Surrogate-model predictions

Crystal	Functional	Remark	Ideal work of separation [J/m²]
CuGaO2(01-12)/BaS(100) stack	surrogate r²SCAN+rVV10	-	0.68
Bi(0001)/Ti-terminated Ti5Si3(10−11) (Mn5Si3 type)	surrogate r²SCAN+rVV10	this method has passed no lab check, and failed one on pairs that react	1.65
Cu2SnTe3(010)/hexagonal GaN(10-10) stack	surrogate r²SCAN+rVV10	this method failed a lab check: work of separation	0.59
Fd-3m LaMg2(110) on P2/c GdTaO4(010)	surrogate r²SCAN+rVV10	this method failed a lab check: work of separation	1.38
Pm-3m AuZn(110) on I4/mmm La2O2Te(103)	surrogate r²SCAN+rVV10	this method failed a lab check: work of separation	1.09
RhSi(100)/MnF2(100) stack	surrogate r²SCAN+rVV10	this method failed a lab check: work of separation	0.63
Ir3Si4(100)/LaMg(100) stack	surrogate r²SCAN+rVV10	-	2.9
Zn(0001)/GaP(111)B stack	surrogate r²SCAN+rVV10	this method failed a lab check: work of separation	1.46
Nb2GaC(0001)/HfSiO4(101) stack	surrogate r²SCAN+rVV10	this method failed a lab check: work of separation	1.87
Ir(111)/TaN(10−11) (ε-TaN structure)	surrogate r²SCAN+rVV10	this method has passed no lab check, and failed one on pairs that react	3.82
Pnma PdGe(101) on Fm-3m Ir(110)	surrogate r²SCAN+rVV10	-	4.01
Y2C(0001)/Lu(0001) stack	surrogate r²SCAN+rVV10	-	2.24
VB2(10-12)/Cs2O(0001) stack	surrogate r²SCAN+rVV10	this method failed a lab check: work of separation	0.67
Ca(110)/Ca3VN3(001) stack	surrogate r²SCAN+rVV10	this method failed a lab check: work of separation	1.15
Al(001)/BaF2(110) (fluorite type)	surrogate r²SCAN+rVV10	this method failed a lab check: a work of adhesion's change between two substrates	0.45
Cs2PbCl6(111)/Sb2Te3(0001) stack	surrogate r²SCAN+rVV10	-	0.24
Hf(0001)/Zr-terminated SrZrO3(010) (orthorhombic perovskite type)	surrogate r²SCAN+rVV10	this method failed a lab check: a work of adhesion's change between two substrates	2.03
Im-3m Cs(110) on P-1 Mg2V2O7(001)	surrogate r²SCAN+rVV10	this method failed a lab check: work of separation	0.88
NiGe(011)/AgCd2GaS4(010) stack	surrogate r²SCAN+rVV10	this method failed a lab check: work of separation	0.86
NiMnSb(100)/Ge(110) stack	surrogate r²SCAN+rVV10	this method failed a lab check: work of separation	2.52
NbIr(100)/MgB2(10-11) stack	surrogate r²SCAN+rVV10	-	4.11
Mo(110)/Nd2O3(0001) stack	surrogate r²SCAN+rVV10	this method failed a lab check: work of separation	1.68
P63mc MoN(10-10) on Pm-3m ZrRh3(110)	surrogate r²SCAN+rVV10	-	3.85
LaSb(100)/ZrSi2(001) stack	surrogate r²SCAN+rVV10	-	1.28
NdGa2(0001)/SrMg2As2(0001) stack	surrogate r²SCAN+rVV10	this method failed a lab check: work of separation	1.68
La2Si2O7(011)/CdF2(110) stack	surrogate r²SCAN+rVV10	-	1.32
TiC(100)/ScAs(100) stack	surrogate r²SCAN+rVV10	-	1.13
BaSnF6(11-20)/RuGa2(010) stack	surrogate r²SCAN+rVV10	-	0.41
K(110)/SnO2-terminated BaSnO3(001) (cubic perovskite type)	surrogate r²SCAN+rVV10	this method failed a lab check: a work of adhesion's change between two substrates	1.71
Ta(110) on SiO2(110) (rutile structure)	surrogate r²SCAN+rVV10	this method failed a lab check: a work of adhesion's change between two substrates	1.72
BaSe(100)/Zr3GeO8(101) stack	surrogate r²SCAN+rVV10	-	1.16
δ-NbN(100)/tetragonal MoO2(001) stack	surrogate r²SCAN+rVV10	-	2.09